Estimates only: a machine-learned model predicted what each named method would give, and no value below is a calculation or measurement. Some random noise has been added.

At the estimated HSE06 level, the complex binding energy (sum of the two neutral formation energies minus that of the neutral pair) for the Cd_B substitutional defect and an interstitial Ru atom in adjacent positions in the cubic BN lattice is about 4.8 eV.
Estimated r2SCAN best-site segregation energy for an interstitial B atom at the interface that Si(001) forms with Hf2Ni (relaxed from COD 1524523) (remark: an idealized interface): -3.1 eV.
With estimated r2SCAN, the interface segregation energy (referenced to the dopant inside the semiconductor, negative if the best interface site attracts it) for interstitial F at the interface of Si(001) with an overlayer of RhGe (MnP type) (remark: an idealized interface) is -2.0 eV.
Next is Te at a site normally held by Ge sitting between the amorphous Ti0.8Zr0.2O2 film and the Ge(001) surface (remark: an idealized interface; a learned potential made the glass), where estimated r2SCAN puts the best-site segregation energy (interface minus semiconductor interior) at about -1.69 eV.
The pair binding energy (neutral charge states, negative if unbound) for one Al atom in an interstitial position in the first coordination shell of interstitial C in zinc-blende ZnSe, according to estimated HSE06, is 3.9 eV.
The estimated HSE06 result for the pairwise binding energy of P at a site normally held by Zr with interstitial Na as its nearest neighbour in zircon, ZrSiO4 (remark: all defects neutral) is about 3.3 eV.
The predicted relaxed separation energy per unit area for Ta-ended 211 MAX-type Ta2AlC(0001) coated with Ag(001), with 2.0 atoms of Si per square nanometre at the boundary (remark: this method has passed no lab check, and failed one on pairs that react), using estimated r2SCAN+rVV10, is 3.20 J/m2.
Within estimated HSE06, the interstitial trapping energy for an extra Cl atom between lattice sites trapped by a vacancy with two Te on neighbouring lattice sites in Si (remark: all defects neutral) comes to 3.34 eV.
The predicted complex binding energy (sum of the two neutral formation energies minus that of the neutral pair) for a pair of adjacent defects in cubic BN comprising the S interstitial and a single N interstitial, using estimated HSE06, is 4.4 eV.
Density functional theory with estimated HSE06 puts the neutral complex binding energy for the nearest-neighbour configuration of the Cr-on-Si substitution and the Ta-on-Si substitution in SiGe (F-43m) at 1.56 eV.
The entry for the Fe_i defect at the interface that Si(111) forms with PdGa (relaxed from COD 8103055) (remark: an idealized interface) records the estimated r2SCAN segregation energy (energy change on moving the dopant from inside the semiconductor to its most stable interface site) as -1.6 eV.
Within estimated r2SCAN+rVV10, the relaxed separation work (lower of the values for leaving the impurity on the film or on the substrate) for an interface holding Mn impurities at 1.3e15 cm⁻² between Pb(001) and LaB6(111) (calcium hexaboride structure) (remark: this method has passed no lab check, and failed one on pairs that react) comes to 2.51 J/m2.
For reference, the estimated HSE06 pair binding energy (neutral charge states, negative if unbound) for a complex of Ga on the Si sublattice and Se substituting for Ge at nearest-neighbour separation in SiGe is 1.87 eV.
Using estimated HSE06, we find that the neutral-state binding energy for Sn substituting for Si and an extra Sc atom between lattice sites side by side in silicon is 0.1 eV.
According to estimated r2SCAN, the segregation energy (final minus initial energy as the dopant leaves the semiconductor interior for the best interface site) for the TiPt8/Ge(001) interface with a single Ni interstitial (remark: an idealized interface) equals -2.3 eV.
Property: incremental interstitial binding energy; system: a vacancy whose nearest neighbours include three Al in germanium with an interstitial B atom attached (remark: all defects neutral); estimated HSE06 value: about 4.47 eV.
The entry for A-type sesquioxide-type La2O3(0001) covered first with N impurities at 1.1e15 cm⁻² and then with Cr(110) (remark: this method failed a lab check: a work of adhesion's change between two substrates) records the estimated r2SCAN+rVV10 relaxed work of adhesion as 1.3 J/m2.
